Estimates for ideal, clean interfaces

TiAl(101) on a MoN(10−10) (δ-MoN structure) substrate was studied in ML-estimated r²SCAN+rVV10 (remark: this method has passed no lab check, and failed one on pairs that react), where its work of separation W_sep equals 3.4 J/m2.
Within ML-estimated r²SCAN+rVV10, LiBr(100) (Fm-3m)/Ca3SnO(110) (Pm-3m) is found to have a work of separation W_sep of 0.5 J/m2.